* WGe₂O₆ (C2/c): ML-r2SCAN+U (remark: without LO-TO splitting) highest Γ-point phonon frequency 970 cm-1
* Imm2 Cu2GeTe3(010) on Pmn21 Ag3PS4(010): ML-r2SCAN+rVV10 with HSE06 band edges (remark: this method failed a lab check) electron barrier height 1.13 eV
* In4PtTl3 (P4/mmm), Pt and Tl on each other's sites, charge: 0: ML-r2SCAN formation energy of a close antisite pair 1.07 eV
* 1L-PdS₂/NbS₂: ML-r2SCAN+rVV10 rigid work of separation 0.31 J m⁻²
* Si₂Ge₆Sb₃Ir (P6̄m2): ML-r2SCAN intrinsic resistivity at 300 K 44.7 uOhm cm
* CuPtSb (Cmce): ML-r2SCAN formation energy per atom -0.22 eV atom⁻¹
* 1L-GeSe/Nb(110): ML-r2SCAN+rVV10 with HSE06 band edges (remark: this method failed a lab check) electron barrier height 0.99 eV
* two-layer CrAgP₂Te₆: ML-r2SCAN+rVV10 (remark: this method failed a lab check) reversible work of separation per unit interface area 0.292 J m⁻²
* amorphous Ta₀.₆₆Zr₀.₃₄O₂.₃₃: ML-r2SCAN with HSE06's shift (remark: a learned potential made the glass; this method failed a lab check) predicted Tauc gap 4.73 eV
* C12H13BN8 (P21): ML-r2SCAN predicted bandgap 4.22 eV
* Sc₃SbS₂ (Immm), (0 1 0) slab: ML-BEEF-vdW, on RPBE's structures ΔE_ads of H* (DFT, BEEF-vdW) 0.30 eV
* LiGaTiSn2Ta2O13 (P21), interstitial H: an ML model of the study of a defect (r2SCAN, against HSE06's band edges) (remark: further charges may be stable) defect formation energy for a midgap Fermi level, minimized over the allowed atomic chemical potentials -0.40 eV
* Bi₄Ga₃In₂Zn₃ (Pm), (0 0 1) slab: ML-r2SCAN+rVV10 specific surface energy 0.50 J m⁻²
* KNb₀.₇₅Ta₀.₂₅O₃/BaGe₀.₇₅Hf₀.₂₅O₃ heterostructure (substrate: SrTiO₃(001)): an ML model of a dielectric-dependent hybrid+SOC (remark: this method failed a lab check) CBO (BaHf₀.₂₅Ge₀.₇₅O₃ relative to KTa₀.₂₅Nb₀.₇₅O₃) 0.85 eV
* Li8EuScF14 (C2): ML-r2SCAN (remark: without LO-TO splitting) highest Γ-point phonon frequency 579 cm-1
* NbCr₂/AlN(0001) contact: ML-r2SCAN with HSE06 band edges (remark: this method failed a lab check) electron barrier height 2.92 eV
* ZrSi/GaN(0001̄) contact: ML-r2SCAN interfacial energy per unit area (γ_int) 0.62 J m⁻²
* VTiO₄ (P2/c): ML-r2SCAN+U, with HSE06's ε∞ low-frequency dielectric constant 52.5
* Rb₂PtCl₆(111) grown on Cu₂ZnSnS₄(100): ML-r2SCAN+rVV10 (remark: this method failed a lab check) work of separation (WoS) 0.19 J m⁻²
* Na/N-terminated diamond(110) contact: ML-r2SCAN with HSE06 band edges (remark: this method failed a lab check) electron barrier height 1.80 eV
* Ta₂GaC(0001)/ZnPtF₆(011̄2) contact: ML-r2SCAN+rVV10 with HSE06 band edges (remark: this method failed a lab check) electron barrier height 1.23 eV
* Al₂NiSiO₆ (P3̄m1): ML-r2SCAN+U predicted bandgap 3.75 eV
* Mg₀.₀₆₂₅Cd₀.₉₃₇₅S/In₀.₁₂₅Al₀.₈₇₅As₀.₆₂₅Sb₀.₃₇₅ heterostructure (substrate: InP(001)): ML-HSE06+SOC (remark: this method failed a lab check) CBO (In₀.₁₂₅Al₀.₈₇₅As₀.₆₂₅Sb₀.₃₇₅ relative to Cd₀.₉₃₇₅Mg₀.₀₆₂₅S) 0.96 eV
* ZrW2O8 (P213), Al on Zr's site: ML-HSE06 (remark: further charges may be stable) ε(0/1-) − Ev 1.38 eV
* 1L-PtS₂/Au(111): ML-r2SCAN+rVV10 with HSE06 band edges (remark: this method failed a lab check) electron barrier height 0.85 eV
* BiYO₃ (P3₁21), (011̄2) slab: ML-r2SCAN VBM depth below vacuum 5.11 eV
* Cmcm V2B3(010) on P4/nmm LiOH(001): ML-r2SCAN+rVV10 with HSE06 band edges (remark: this method failed a lab check) electron barrier height 0.78 eV
* Ni₁₀H₁₂CsN₆O₂PdS₄ (P1̄): ML-r2SCAN+rVV10 electron effective mass m* 4.2 mₑ
* YIn₇N₈ (Cm), In vacancy (v_In) diffusion, ion charge: 3, path: the easiest: ML-HSE06 on a learned potential's paths migration barrier Em 1.63 eV
* Pb₂NdSe₇O₁₉ (Cc): ML-r2SCAN bulk modulus B0 32.6 GPa
* Al₃YN₄ (Pm3̄m), (1 0 0) slab, from the bulk band edges: ML-r2SCAN VBM depth below vacuum 3.55 eV
* InTa₄C₂S (Cmc2₁): ML-PBEsol shear modulus μ 93 GPa